Estimated by a model fitted to DFT

Q: What does surrogate HSE06 give for N on S's site next to Se on S's site in 2H-WS2 (P63/mmc)?
A: The binding energy (positive if they attract) (Fermi level at the conduction band's bottom) is 0.04 eV.

Q: What does surrogate HSE06 give for a single B atom replacing Hf and one La atom in place of a host Hf atom on neighbouring sites in HfO2 (Pca21)?
A: The binding energy with pair and constituents neutral is 1.65 eV.

Q: What does ML-estimated HSE06 give for a vacancy left by a missing As atom paired with substitutional Ga on the As site at nearest-neighbour distance in zinc-blende BAs (remark: shallow levels aren't counted)?
A: The 0/-1 charge-state transition energy above the VBM is 0.72 eV.

Task: estimate the surrogate HSE06 result for the Cd_In-Ga_In complex in bixbyite In2O3 (Ia-3) (remark: shallow levels aren't counted).
Answer: 0/-1 level relative to the VBM 0.92 eV

Q: What does ML-HSE06 give for a nearest-neighbor pair of a Li atom at an interstitial site and an extra, interstitial Cu atom in diamond-cubic Ge?
A: The association energy for Cu_i(+1) + Li_i(+1) + 2 e⁻ → Cu_i–Li_i(0) is 0.08 eV.

Task: estimate the estimated HSE06 result for a nearest-neighbor pair of S substituting for N and Ag at a Ga site in wurtzite GaN.
Answer: binding energy with pair and constituents neutral 3.26 eV

Task: estimate the ML-HSE06 result for the Cd_Hf substitutional defect paired with substitutional P on the Si site at nearest-neighbour distance in HfSiO4 (I41/amd).
Answer: binding energy (positive if they attract) (Cd_Hf(-2) + P_Si(-3) → Cd_Hf–P_Si(-5)) -1.3 eV

Q: What does ML-estimated HSE06 give for Sn migration by the interstitial mechanism in ZnS (F-43m) (zinc-blende, charge +2)?
A: The migration barrier is 1.05 eV.

Task: estimate the ML-predicted HSE06 result for a Ni_i interstitial beside chlorine at an oxygen site in β-Ga2O3.
Answer: binding energy (positive if they attract) (Fermi level at mid-gap) -0.81 eV

Q: What does estimated HSE06 give for a complex of a Hf_Mg substitution and Li on the Mg site in rock-salt MgO?
A: The pair binding energy for a Fermi level at mid-gap is 1.01 eV.

Task: estimate the ML-predicted HSE06 result for the As_N substitutional defect in the first coordination shell of the Y-on-Al substitution in wurtzite AlN (P63mc).
Answer: binding energy (positive if they attract) (As_N(+3) + Y_Al(+1) → As_N–Y_Al(+4)) 0.96 eV

Q: What does estimated HSE06 give for the Ga_Zn-Nb_Zn complex in zinc-blende ZnSe (F-43m) (remark: shallow levels aren't counted)?
A: The +1/0 level relative to the VBM is 2 eV.

Q: What does estimated HSE06 give for a single Ca atom replacing B immediately neighbouring N substituting for B in h-BN (P63/mmc) (remark: shallow levels aren't counted)?
A: The CBM-referenced depth of ε(+2/+1) is 5.18 eV.

Q: What does ML-predicted HSE06 give for a nearest-neighbor pair of substitutional Sr on the Si sublattice and Ga substituting for Si in SiGe, ordered as zinc blende (the real alloy is random) (remark: shallow levels aren't counted)?
A: The position of the -2/-3 level above the VBM is 1.1 eV.

Q: What does ML-predicted HSE06 give for interstitial C next to interstitial Li in ceria (CeO2) (Fm-3m) (remark: shallow levels aren't counted)?
A: The +5/+3 ionization level above the VBM is 2.22 eV.

Q: What does ML-estimated HSE06 give for Mn on Ti's site next to Si on Sr's site in antiferrodistortive SrTiO3?
A: The binding energy for E_F pinned at the host's own trapped hole's level is 0.25 eV.

Q: What does ML-predicted HSE06 give for a Ge atom occupying a Zr site paired with Si on the O site in monoclinic ZrO2 (remark: shallow levels aren't counted)?
A: The (-2/-4) level measured from the valence band maximum is 4.76 eV.

Task: estimate the ML-HSE06 result for an Ag_Ga substitution next to Sn substituting for In in In0.5Ga0.5As, with In and Ga in alternate (001) planes (the real alloy is mostly random).
Answer: pair binding energy at total charge 0 0.33 eV

Task: estimate the estimated HSE06 result for an As_In substitution next to Ba substituting for In in zinc-blende InP (F-43m).
Answer: equilibrium binding energy at mid-gap 0.95 eV

Q: What does estimated HSE06 give for mobile interstitial Ag in charge state 0 in Hf0.5Zr0.5O2 in hafnia's polar orthorhombic form, with Hf and Zr in alternate (001) planes?
A: The kinetic barrier to long-range diffusion is 1.18 eV.

Task: estimate the ML-estimated HSE06 result for Hf at a site normally held by Al as a nearest neighbour of a single Cd atom replacing Al in theta-Al2O3 (C2/m).
Answer: binding energy associated with Cd_Al(-1) + Hf_Al(+1) → Cd_Al–Hf_Al(0) 0.65 eV

Q: What does estimated HSE06 give for an In atom occupying a Si site paired with an O atom occupying a C site in 4H-SiC (P63mc)?
A: The defect-pair binding energy for In_Si(-1) + O_C(+2) → In_Si–O_C(+1) is 2.05 eV.

Task: estimate the ML-predicted HSE06 result for nitrogen at an oxygen site next to yttrium at a zinc site in crystalline InGaZnO4, with Ga and Zn ordered in rows.
Answer: binding energy (positive if they attract) (Fermi level at the valence band's top) -1.96 eV

Task: estimate the surrogate HSE06 result for the C_O-O_i pair in α-quartz SiO2 (remark: shallow levels aren't counted).
Answer: ε(+2/+1) − E_V 1.81 eV